Estimates for ideal, clean interfaces

cubic HfC(100) grown on tetragonal BaSe3(001)
functional: estimated r2SCAN+rVV10
remark: this method failed a lab check: work of separation
ideal work of separation: 1.04 J/m²

CoAl(110)/CaZrO3(001)
functional: estimated r2SCAN+rVV10
remark: this method failed a lab check: a work of adhesion's change between two substrates
ideal work of separation: 1.39 J/m²

C15 ScNi2(110) grown on tetragonal AlInAs2(112) [zincblende (110)]
functional: estimated r2SCAN+rVV10
remark: this method failed a lab check: work of separation
ideal work of separation: 2.68 J/m²

hexagonal WC(11-20) grown on tetragonal CuAl2(110)
functional: estimated r2SCAN+rVV10
ideal work of separation: 3.63 J/m²

hcp Os(10-11) grown on monoclinic TaTe2(20-1)
functional: estimated r2SCAN+rVV10
ideal work of separation: 1.79 J/m²

orthorhombic YGe(001) grown on trigonal Mg4Ta2O9(0001)
functional: estimated r2SCAN+rVV10
remark: this method failed a lab check: work of separation
ideal work of separation: 0.99 J/m²

Pnma TlAgTe(001) on Pnma PbCl2(001)
functional: estimated r2SCAN+rVV10
ideal work of separation: 0.23 J/m²

rhombohedral Bi3Se4(0001) grown on hexagonal YCu5(0001)
functional: estimated r2SCAN+rVV10
ideal work of separation: 2.02 J/m²

bcc Mo(100) grown on hexagonal Si3N4(10-10)
functional: estimated r2SCAN+rVV10
remark: this method failed a lab check: work of separation
ideal work of separation: 3.36 J/m²

CsCl-type NdHg(111) grown on orthorhombic GdAlO3(110)
functional: estimated r2SCAN+rVV10
remark: this method failed a lab check: work of separation
ideal work of separation: 1.89 J/m²

hexagonal Hf(10-10) grown on β′-TaRu(101)
functional: estimated r2SCAN+rVV10
ideal work of separation: 4.37 J/m²

Pu2C3-type Y2C3(100) grown on tetragonal NdOBr(001)
functional: estimated r2SCAN+rVV10
remark: this method failed a lab check: work of separation
ideal work of separation: 0.62 J/m²

hexagonal NbB2(10-11) grown on cubic Nb3Pt(110)
functional: estimated r2SCAN+rVV10
ideal work of separation: 4.19 J/m²

rhombohedral Fe2O3(0001) grown on orthorhombic CsS(010)
functional: estimated r2SCAN+rVV10
ideal work of separation: 1.12 J/m²

orthorhombic NbB(111) grown on fcc Pb(100)
functional: estimated r2SCAN+rVV10
ideal work of separation: 1.86 J/m²

tetragonal FePd(001) grown on tetragonal Ni3P(110)
functional: estimated r2SCAN+rVV10
ideal work of separation: 3.84 J/m²

cubic Co2MnSi(110) grown on orthorhombic MoO3(100)
functional: estimated r2SCAN+rVV10
remark: this method failed a lab check: work of separation
ideal work of separation: 1.32 J/m²

tetragonal FePt(001) grown on cubic CdF2(111)
functional: estimated r2SCAN+rVV10
remark: this method failed a lab check: work of separation
ideal work of separation: 1.36 J/m²

CrB-type NiB(110) grown on orthorhombic CaAg(001)
functional: estimated r2SCAN+rVV10
ideal work of separation: 2.66 J/m²

orthorhombic ScGe(010) grown on hexagonal LaCu2(0001)
functional: estimated r2SCAN+rVV10
ideal work of separation: 2.34 J/m²

C40 NbGe2(10-10) grown on half-Heusler LiAlGe(110)
functional: estimated r2SCAN+rVV10
remark: this method failed a lab check: work of separation
ideal work of separation: 1.66 J/m²

cubic KZnF3(110) grown on delafossite CuCrO2(1-102)
functional: estimated r2SCAN+rVV10
ideal work of separation: 1.01 J/m²

chalcopyrite CuBS2(101) grown on cubic Bi4Si3O12(110)
functional: estimated r2SCAN+rVV10
ideal work of separation: 0.88 J/m²

Pnma GdGaO3(001) on F-43m BP(110)
functional: estimated r2SCAN+rVV10
ideal work of separation: 2.22 J/m²

P63/mmc Ti3Al(0001) on Fm-3m Co2FeAl(110)
functional: estimated r2SCAN+rVV10
ideal work of separation: 4.59 J/m²

cubic LaRu2(111) grown on hexagonal Pd2Si(11-21)
functional: estimated r2SCAN+rVV10
ideal work of separation: 2.94 J/m²

hexagonal InGaO3(0001) grown on orthorhombic PdF4(110)
functional: estimated r2SCAN+rVV10
ideal work of separation: 1.93 J/m²

Pm-3n V3Ge(100) on Immm Ti3B4(001)
functional: estimated r2SCAN+rVV10
ideal work of separation: 3.48 J/m²

tetragonal CaO2(001) grown on hexagonal CaP(10-10)
functional: estimated r2SCAN+rVV10
ideal work of separation: 2.09 J/m²

orthorhombic CaTi2O4(010) grown on hexagonal SrPd5(11-21)
functional: estimated r2SCAN+rVV10
ideal work of separation: 2.32 J/m²

Pm-3m FeNi3(111) on P63/mmc Tc(10-10)
functional: estimated r2SCAN+rVV10
ideal work of separation: 4.98 J/m²

cubic ZrB12(110) grown on rhombohedral LaAlO3(11-20)
functional: estimated r2SCAN+rVV10
remark: this method failed a lab check: work of separation
ideal work of separation: 2.34 J/m²